A fitted model's guesses for possibly hypothetical materials

When amorphous P9In3Se88 is calculated with ML-r2SCAN (remark: a learned potential made the glass), the static relative permittivity ε_r is 10.
When TiN (001) in contact with Na2O (111) (antifluorite type) is calculated with ML-r2SCAN+rVV10 (remark: this method failed a lab check), the interfacial work of separation is 0.6 J/m^2.
When a-Ge25S53Si22 is calculated with ML-r2SCAN+D3 (remark: a learned potential made the glass), the formation energy per atom (ΔE_f) is -0.4 eV atom⁻¹.
When Y2Au3Ru4Sn intermetallic [No. 115] is calculated with ML-r2SCAN, the plasma frequency ω_p is 2.9 eV.
We ran ML-HSE06 on LaNbO4 [P3121] and found that its estimated band gap is 5.8 eV.
When ZnSiN2 [I-42d] is calculated with ML-r2SCAN, quasi-harmonic to first order, the average linear CTE at 300 K (r2SCAN) is 4 ppm/K.
When a manganese-for-lanthanum substitution in BaLa2O4 (barium lanthanum oxide) [No. 227] is calculated with ML-HSE06 (remark: further charges may be stable), the charge-state transition level (-/0) referenced to the VBM is 2.3 eV.
We ran ML-G0W0 with spin-orbit coupling on SrGaScTe4 (strontium gallium scandium telluride) [No. 2] and found that its estimated band gap is 1.4 eV.
When Si(BO3)F [P21/c] (at 300 K) is calculated with ML-r2SCAN, the phonon thermal conductivity of the isotopically pure crystal is 6 W m⁻¹ K⁻¹.
When the (310) surface plane of Nb3Fe3N (niobium iron nitride) [No. 97] is calculated with ML-r2SCAN, the meta-GGA (r2SCAN) adsorption energy for *H is -1.1 eV.
We ran an ML model of the study of adsorption in HSE06+D4 (starting from r2SCAN's structures) on a Nb2CTeSe(10-11) slab [No. 150] and found that its ΔE_ads of N (HSE06-D4) is 0.1 eV.
We ran ML-r2SCAN with HSE06 band edges on Ti on 6H-SiC(0001) (remark: this method failed a lab check) and found that its barrier height Φ_Bn is 0.9 eV.
When the (10-12) surface plane of MgPt2Ga2 intermetallic [No. 164] is calculated with ML-r2SCAN+rVV10, the work function is 4.4 eV.
When the (10-13) surface of BiTiTaO6 [P-31c] (from the bulk band edges) is calculated with ML-HSE06, the ionization potential is 6.6 eV.
When Sr2La2O5 [R-3m] is calculated with ML-r2SCAN+rVV10, the Tr(κ_L)/3 of the isotopically pure material at 300 K (BTE, r2SCAN functional) is 4 W m⁻¹ K⁻¹.
When antisite gallium on the magnesium sublattice in MgGaN2 (magnesium gallium nitride) [No. 166] (at the allowed chemical potentials that minimize its formation energy) is calculated with ML-r2SCAN with HSE06 band edges (remark: further charges may be stable), the midgap formation energy is 0.5 eV.
When the C_Ru–Ru_C double antisite in RuC (ruthenium carbide) [No. 156] (charge: 0) is calculated with ML-r2SCAN, the antisite pair formation energy (nearby sites) is 7.8 eV.
When InGeAsSe [No. 160] is calculated with ML-r2SCAN+rVV10, the formation enthalpy is -0.3 eV atom⁻¹.
When CsCdGaF6 [Imma] is calculated with ML-r2SCAN, the effective mass of electrons is 0.5 m_e.
When In on Zn's site in ZnWO3F2 [Cmcm] (in the growth that favours it most) is calculated with ML-r2SCAN with HSE06 band edges (remark: further charges may be stable), the midgap formation energy is -0.8 eV.
We ran ML-r2SCAN with HSE06 band edges on the YIr/ZnS (001) interface (remark: this method failed a lab check) and found that its barrier height Φ_Bn is 0.8 eV.
When InCl3 (indium chloride) [No. 63] is calculated with ML-r2SCAN+rVV10, the Tr(κ_L)/3 of the isotopically pure material at 300 K (BTE, r2SCAN functional) is 2.4 W m⁻¹ K⁻¹.
We ran an ML model of a dielectric-dependent hybrid + SOC on the β-(AlxGa1−x)2O3 (x = 0.125)/β-AlxIn1−xGaO3 (x = 0.5) interface, coherently strained to (010)-oriented β-Al0.75Ga1.25O3 (remark: this method failed a lab check) and found that its hole barrier from β-Al0.25Ga1.75O3 into β-Al0.5In0.5GaO3 is -0.2 eV.
We ran ML-r2SCAN on Pb2CdUTe6 (lead cadmium uranium telluride) [No. 12] and found that its hole effective mass m_p* is 0.8 m_e.
When a magnesium-for-copper substitution in CrCu2SiS4 [No. 121] is calculated with ML-r2SCAN with HSE06 band edges (remark: further charges may be stable), the charge-state transition level (0/+) referenced to the VBM is 1.5 eV.
When the Zr5Te4/c-BN (001) interface is calculated with ML-r2SCAN, the interface energy is 3.5 J/m^2.
When K2SnAs2 [Ibam] is calculated with ML-r2SCAN+rVV10, the formation enthalpy is -0.5 eV atom⁻¹.
When the CuSe2/SiGe (100) interface is calculated with ML-r2SCAN, the interface energy is 0.1 J/m^2.
When amorphous Zr0.8Al0.2O1.38N0.35 on top of InGaAs2 is calculated with ML-r2SCAN with hybrid band edges (remark: a learned potential made the glass; this method failed a lab check), the conduction band offset (CBO, barrier for electrons) is 2.0 eV.
We ran ML-r2SCAN on Sc2In3Bi4Au3 intermetallic [No. 166] and found that its formation enthalpy is -0.3 eV atom⁻¹.
We ran ML-RPBE on a Fe3Cu8Si6Pt3(010) slab [No. 11] and found that its hydrogen adsorption energy calculated with the RPBE functional is -0.3 eV.
We ran ML-HSE06 on GeSi15F64 [P-43m] and found that its estimated band gap is 9.2 eV.